# Predictions of a model fitted to DFT for real and hypothetical materials (not simulated directly)

Task: estimate the ML-r2SCAN with HSE06 band edges result for the ZnO(10-10)/Re interface (remark: this method failed a lab check).
Answer: electron barrier -0.04 eV

Q: What does ML-r2SCAN with HSE06 band edges give for the Ge(111)/VSb2 interface (remark: this method failed a lab check)?
A: The electron barrier is 0.67 eV.

Task: estimate the ML-r2SCAN with HSE06 band edges result for the Si(110)/VB interface (remark: this method failed a lab check).
Answer: electron barrier 0.52 eV

Q: What does ML-r2SCAN with HSE06 band edges give for the 3C-SiC(110)/Y3Si5 interface (remark: this method failed a lab check)?
A: The electron barrier is 0.50 eV.

Task: estimate the ML-r2SCAN with HSE06 band edges result for the α-Ga2O3(0001)/VCoSi interface (remark: this method failed a lab check).
Answer: electron barrier 0.52 eV

Q: What does ML-r2SCAN with HSE06 band edges give for the AlN(10-10)/RhTe2 interface (remark: this method failed a lab check)?
A: The electron barrier is 3.02 eV.

Q: What does ML-r2SCAN with HSE06 band edges give for the AlSb(001)/TaMoN interface (remark: this method failed a lab check)?
A: The electron barrier is 1.02 eV.

Q: What does ML-r2SCAN with HSE06 band edges give for PdGe on 4H-SiC(0001) (remark: this method failed a lab check)?
A: The electron barrier is 1.60 eV.